Surrogate-model predictions

{"formula": "ferroelectric orthorhombic hafnium oxide", "case": "Li–Mg defect pair (Li_Hf–Mg_Hf)", "xc": "ML-predicted DFT-HSE06", "binding energy (positive if they attract) (Li_Hf(0) + Mg_Hf(0) → Li_Hf–Mg_Hf(0)) [eV]": 1.54}
{"formula": "2H-MoS2", "sg": "P63/mmc", "case": "Al on Mo's site next to Hf on Mo's site", "xc": "estimated DFT-HSE06", "binding energy (positive if they attract) (Al_Mo(-1) + Hf_Mo(0) → Al_Mo–Hf_Mo(-1)) [eV]": 0.3}
{"formula": "HfZrO4", "sg": "Pc", "case": "C on O's site next to Cd on Hf's site, an ordered alloy", "xc": "ML-predicted DFT-HSE06", "remark": "shallow levels aren't counted", "transition level below conduction band (-2/-4) [eV]": 1.94}
{"formula": "α-quartz silica", "sg": "No. 154", "case": "Ba–Ge defect pair (Ba_Si–Ge_Si)", "xc": "ML-estimated DFT-HSE06", "binding energy (positive if they attract) (Ba_Si(-1) + Ge_Si(0) → Ba_Si–Ge_Si(-1)) [eV]": 0.29}
{"formula": "4H-silicon carbide", "case": "Al–Te defect pair (Al_Si–Te_C)", "xc": "surrogate DFT-HSE06", "binding energy (positive if they attract) (Fermi level at the conduction band's bottom) [eV]": 0.43}
{"formula": "β-Ga2O3", "sg": "C2/m", "case": "Na on Ga's site next to interstitial O", "xc": "ML-DFT-HSE06", "binding energy (positive if they attract) (Na_Ga(-1) + O_i(+1) → Na_Ga–O_i(0)) [eV]": 1.66}
{"formula": "indium phosphide", "case": "Fe–vacancy defect pair (Fe_In–V_P)", "xc": "ML-predicted DFT-HSE06", "remark": "shallow levels aren't counted", "transition level above valence band (+2/0) [eV]": 0.5}
{"formula": "rhombohedral lanthanum aluminate", "sg": "No. 167", "case": "P–vacancy defect pair (P_La–V_Al)", "xc": "ML-DFT-HSE06", "binding energy (positive if they attract) (P_La(-2) + v_Al(-3) → P_La–v_Al(-5)) [eV]": -0.45}
{"formula": "monoclinic IGZO", "sg": "No. 10", "case": "Ag–P defect pair (Ag_In–P_Ga), atomically ordered alloy", "xc": "ML-estimated DFT-HSE06", "binding energy (positive if they attract) (Ag_In(-1) + P_Ga(+2) → Ag_In–P_Ga(+1)) [eV]": 0.9}
{"formula": "silicon", "case": "Cu–Fe defect pair (Cuᵢ–Feᵢ)", "xc": "ML-predicted DFT-HSE06", "binding energy (positive if they attract) (Cu_i(+1) + Fe_i(+1) → Cu_i–Fe_i(+2)) [eV]": -0.13}
{"formula": "gallium nitride", "case": "Cd–Zn defect pair (Cd_Ga–Zn_Ga)", "xc": "surrogate DFT-HSE06", "binding energy (positive if they attract) (Cd_Ga(0) + Zn_Ga(-1) → Cd_Ga–Zn_Ga(-1)) [eV]": 0.26}
{"formula": "bixbyite In2O3", "sg": "Ia-3", "case": "Nb on In's site next to W on In's site", "xc": "surrogate DFT-HSE06", "binding energy (positive if they attract) (between neutral defects) [eV]": -0.79}
{"formula": "beta-silicon nitride", "case": "Al–Sn defect pair (Al_Si–Sn_Si)", "xc": "ML-predicted DFT-HSE06", "remark": "shallow levels aren't counted", "transition level above valence band (-1/-3) [eV]": 4.64}
{"formula": "WC-type tantalum nitride", "case": "V_N-mediated W_N diffusion", "xc": "surrogate DFT-r2SCAN", "migration barrier [eV]": 4.64}
{"formula": "alpha-Al2O3", "sg": "R-3c", "case": "Be on Al's site next to interstitial Cu", "xc": "ML-DFT-HSE06", "binding energy (positive if they attract) (Be_Al(-1) + Cu_i(-1) → Be_Al–Cu_i(-2)) [eV]": 0.29}
{"formula": "zinc-blende GaAs", "sg": "F-43m", "case": "Se on As's site next to interstitial O", "xc": "surrogate DFT-HSE06", "binding energy (positive if they attract) (Fermi level at mid-gap) [eV]": 0.11}
{"formula": "rhombohedral yttrium oxyfluoride", "case": "diffusion of interstitial vanadium, +3 charge state", "xc": "ML-estimated DFT-HSE06", "migration barrier [eV]": 1.6}
{"formula": "monoclinic zirconia", "case": "Y–Be defect pair (Y_Zr–Beᵢ)", "xc": "ML-predicted DFT-HSE06", "remark": "shallow levels aren't counted", "transition level above valence band (+2/+1) [eV]": 0.17}
{"formula": "aluminum nitride", "case": "As–B defect pair (As_N–B_Al)", "xc": "ML-predicted DFT-HSE06", "binding energy (positive if they attract) (between neutral defects) [eV]": 1.19}
{"formula": "cubic scandium oxide", "sg": "No. 206", "case": "As–N defect pair (As_Sc–N_O)", "xc": "ML-DFT-HSE06", "binding energy (positive if they attract) (As_Sc(-2) + N_O(-1) → As_Sc–N_O(-3)) [eV]": 0.1}
{"formula": "rutile tin dioxide", "case": "Ga–Ni defect pair (Ga_Sn–Ni_Sn)", "xc": "estimated DFT-HSE06", "remark": "shallow levels aren't counted", "transition level above valence band (0/-1) [eV]": 0.99}
{"formula": "A-type lanthanum oxide", "case": "Cl–Mg defect pair (Cl_O–Mg_La)", "xc": "ML-estimated DFT-HSE06", "remark": "shallow levels aren't counted", "transition level above valence band (-1/-2) [eV]": 5.27}
{"formula": "fluorite calcium fluoride", "case": "Mg–N defect pair (Mg_Ca–N_F)", "xc": "ML-estimated DFT-HSE06", "binding energy (positive if they attract) (Mg_Ca(0) + N_F(-1) → Mg_Ca–N_F(-1)) [eV]": 0.44}
{"formula": "BAs", "sg": "F-43m", "case": "Zr migration by the interstitial mechanism, zinc-blende, charge +2", "xc": "ML-DFT-r2SCAN", "migration barrier [eV]": 2.44}
{"formula": "tetragonal zirconium silicate", "sg": "No. 141", "case": "Li–Mg defect pair (Li_Zr–Mg_Zr)", "xc": "ML-estimated DFT-HSE06", "remark": "shallow levels aren't counted", "transition level above valence band (-2/-3) [eV]": 1.7}
{"formula": "bixbyite yttrium oxide", "case": "H–Ni defect pair (Hᵢ–Niᵢ)", "xc": "ML-estimated DFT-HSE06", "binding energy (positive if they attract) (Fermi level at the conduction band's bottom) [eV]": -0.14}
{"formula": "anatase titanium dioxide", "sg": "No. 141", "case": "C–Sr defect pair (C_Ti–Sr_Ti)", "xc": "estimated DFT-HSE06", "binding energy (positive if they attract) (C_Ti(0) + Sr_Ti(-2) → C_Ti–Sr_Ti(-2)) [eV]": 0.88}
{"formula": "2H-WS2", "sg": "P63/mmc", "case": "Ga on W's site next to Ti on W's site", "xc": "estimated DFT-HSE06", "binding energy (positive if they attract) (between neutral defects) [eV]": 0.2}
{"formula": "diamond (carbon)", "case": "Be–N defect pair (Be_C–Nᵢ)", "xc": "ML-DFT-HSE06", "remark": "shallow levels aren't counted", "transition level above valence band (0/-1) [eV]": 2.28}
{"formula": "diamond-cubic Ge", "sg": "Fd-3m", "case": "Au on Ge's site next to Pt on Ge's site", "xc": "ML-predicted DFT-HSE06", "binding energy (positive if they attract) (Au_Ge(-1) + Pt_Ge(0) → Au_Ge–Pt_Ge(-1)) [eV]": 1.11}
{"formula": "sinoite (disilicon dinitride oxide)", "case": "F–S defect pair (F_N–S_N)", "xc": "surrogate DFT-HSE06", "binding energy (positive if they attract) (F_N(0) + S_N(+1) → F_N–S_N(+1)) [eV]": 0.63}
{"formula": "tetragonal strontium titanate", "case": "Si–Zn defect pair (Si_O–Zn_Ti)", "xc": "ML-predicted DFT-HSE06", "binding energy (positive if they attract) (Si_O(+6) + Zn_Ti(-2) → Si_O–Zn_Ti(+4)) [eV]": 1.68}